Ba2AlNbO6 (space group I4/m), Al vacancy, in the growth that favours it most
functional: ML-r2SCAN with HSE06 band edges
remark: further charges may be stable
formation energy with the Fermi level at midgap: 1.10 eV

PbSeO3 (space group P21/m), interstitial O, in the growth that favours it most
functional: ML-r2SCAN with HSE06 band edges
remark: further charges may be stable
formation energy with the Fermi level at midgap: 0.92 eV

grossular garnet Al2Ca3Si3O12, Tb dopant on a Ca site (Tb_Ca), under the most favorable growth conditions for the defect
functional: ML-r2SCAN with HSE06 band edges
remark: further charges may be stable
formation energy with the Fermi level at midgap: -0.59 eV

MgGeO3 (space group Cmcm, No. 63), interstitial Ge (Ge_i), under the most favorable growth conditions for the defect
functional: ML-r2SCAN with HSE06 band edges
remark: further charges may be stable
formation energy with the Fermi level at midgap: 4.58 eV

RuCdRbCl6 (space group C2, No. 5), Cd-site vacancy (V_Cd), under the most favorable growth conditions for the defect
functional: ML-r2SCAN+rVV10 with HSE06 band edges
remark: further charges may be stable
formation energy with the Fermi level at midgap: 1.04 eV

Ga3AlP4 (space group Ibca), Ga vacancy, in the growth that favours it most
functional: ML-r2SCAN with HSE06 band edges
remark: further charges may be stable
formation energy with the Fermi level at midgap: 3.13 eV

InNaGeO4 (space group I-4, No. 82), F dopant on an O site (F_O), under the most favorable growth conditions for the defect
functional: ML-r2SCAN+rVV10 with HSE06 band edges
remark: further charges may be stable
formation energy with the Fermi level at midgap: -0.05 eV

Ga2O3 (space group C2/m), Na on Ga's site
functional: an ML model of the study of a defect (r2SCAN, against HSE06's band edges, with one trapped carrier's self-interaction removed)
remark: further charges may be stable
defect formation energy at mid-gap under the most favorable growth conditions: 3.40 eV

Cd2Zn2CaTe5 (space group I-4m2, No. 119), Cd-site vacancy (V_Cd), under the most favorable growth conditions for the defect
functional: ML-r2SCAN+rVV10 with HSE06 band edges
remark: further charges may be stable
formation energy with the Fermi level at midgap: 0.93 eV

Re2Hg5O10 (space group P2_1/c, No. 14), Hg-site vacancy (V_Hg), under the most favorable growth conditions for the defect
functional: ML-r2SCAN with HSE06 band edges
remark: further charges may be stable
formation energy with the Fermi level at midgap: 1.65 eV

Nb2BaTeO9 (space group P2_1, No. 4), H interstitial (H_i), under the most favorable growth conditions for the defect
functional: ML-r2SCAN with HSE06 band edges
remark: further charges may be stable
formation energy with the Fermi level at midgap: -0.25 eV

SnS (space group Pnma, No. 62), Mg dopant on a Sn site (Mg_Sn), under the most favorable growth conditions for the defect
functional: ML-r2SCAN+rVV10 with HSE06 band edges
remark: further charges may be stable
formation energy with the Fermi level at midgap: 0.95 eV

Mo2HgCaO8 (space group P2_1/c, No. 14), S dopant on an O site (S_O), under the most favorable growth conditions for the defect
functional: ML-r2SCAN with HSE06 band edges
remark: further charges may be stable
formation energy with the Fermi level at midgap: 3.40 eV

B2O3 (space group Cmc2_1, No. 36), Na interstitial (Na_i), under the most favorable growth conditions for the defect
functional: ML-r2SCAN with HSE06 band edges
remark: further charges may be stable
formation energy with the Fermi level at midgap: 3.28 eV

BeMgSe2 (space group I-42d, No. 122), Te interstitial (Te_i), under the most favorable growth conditions for the defect
functional: ML-r2SCAN with HSE06 band edges
remark: further charges may be stable
formation energy with the Fermi level at midgap: 3.39 eV

Sb2S3 (space group C2/m, No. 12), Sn dopant on a Sb site (Sn_Sb), under the most favorable growth conditions for the defect
functional: ML-r2SCAN+rVV10 with HSE06 band edges
remark: further charges may be stable
formation energy with the Fermi level at midgap: 0.48 eV